cubic GaIn3O6 [Ia-3, #206], Co at the Ga position by ML-r2SCAN with HSE06 band edges (remark: further charges may be stable) → transition level above valence band (0/-1) 2.32 eV
cuprite (Cu2O), Fe at the Cu position by ML-r²SCAN (remark: further charges may be stable) → transition level above valence band (0/-1) 1.90 eV
CaMnZnP2 [P21/c], interstitial P by ML-r2SCAN with HSE06 band edges (remark: further charges may be stable) → transition level above valence band (0/-1) 0.67 eV
Be2SnSiP4 [I-4], Al on Si's site by ML-HSE06 (remark: further charges may be stable) → transition level above valence band (0/-1) 0.05 eV
CuGaTeSe [Cc], N on Se's site by ML-DD-RSH-CAM (remark: further charges may be stable) → transition level above valence band (0/-1) 0.11 eV
orthorhombic BaCO3 [Pnma, #62], N at the O position by ML-HSE06 (remark: further charges may be stable) → transition level above valence band (0/-1) 3.08 eV
triclinic Bi4O11Ta2 [P-1, #2], W at the Ta position by ML-DD-RSH-CAM (remark: further charges may be stable) → transition level above valence band (0/-1) 3.68 eV
monoclinic Mg4O5Zn [C2/m, #12], N at the O position by ML-r2SCAN with HSE06 band edges (remark: further charges may be stable) → transition level above valence band (0/-1) 2.11 eV
orthorhombic BaIn2Se4 [Fddd, #70], As at the Se position by ML-HSE06 (remark: further charges may be stable) → transition level above valence band (0/-1) 1.19 eV
Ba2Mg3F10 [C2/m], Po on F's site by ML-r2SCAN with HSE06 band edges (remark: further charges may be stable) → transition level above valence band (0/-1) 5.37 eV
rhombohedral AgGaO2 [R-3m, #166], O self-interstitial by ML-HSE06 (remark: further charges may be stable) → transition level above valence band (0/-1) 1.70 eV
orthorhombic H3LiO5S [Pna21, #33], Pd at the O position by ML-HSE06 (remark: further charges may be stable) → transition level above valence band (0/-1) 4.15 eV
orthorhombic Ag2F2O6Se2Zr [Cmce, #64], Al at the Zr position by ML-DD-RSH-CAM (remark: further charges may be stable) → transition level above valence band (0/-1) 1.72 eV
orthorhombic Ca3N3V [Cmcm, #63], C at the N position by ML-r2SCAN with HSE06 band edges (remark: further charges may be stable) → transition level above valence band (0/-1) 0.85 eV
Cs2TeI4Cl2 [I4/mmm], interstitial Te by ML-HSE06 (remark: further charges may be stable) → transition level above valence band (0/-1) 1.76 eV
SrLu2Se4 [Fddd], Cr on Lu's site by ML-HSE06 (remark: further charges may be stable) → transition level above valence band (0/-1) 1.06 eV
rhombohedral Al4CdOP4 [R3m, #160], missing P atom by ML-DD-RSH-CAM (remark: further charges may be stable) → transition level above valence band (0/-1) 2.17 eV
orthorhombic O8SbTlV2 [Pnma, #62], vanadium on the Tl site by ML-r2SCAN with HSE06 band edges (remark: further charges may be stable) → transition level above valence band (0/-1) 3.49 eV
rhombohedral O25P6Si5 [R-3, #148], Sb at the Si position by ML-r2SCAN with HSE06 band edges (remark: further charges may be stable) → transition level above valence band (0/-1) 4.15 eV
triclinic CrN3Sr2 [P-1, #2], C at the N position by ML-r2SCAN with HSE06 band edges (remark: further charges may be stable) → transition level above valence band (0/-1) 1.30 eV
orthorhombic AsGeSe [Pnna, #52], Cl at the Se position by ML-DD-RSH-CAM (remark: further charges may be stable) → transition level above valence band (0/-1) 1.70 eV
rhombohedral AsLaSrTe [R3m, #160], W at the La position by ML-HSE06 (remark: further charges may be stable) → transition level above valence band (0/-1) 1.31 eV
monoclinic FeLi2O2 [C2/m, #12], vanadium at the Li position by ML-r2SCAN with HSE06 band edges (remark: further charges may be stable) → transition level above valence band (0/-1) 2.88 eV
InSe [P63/mmc], N on Se's site by ML-DD-RSH-CAM (remark: further charges may be stable) → transition level above valence band (0/-1) 0.71 eV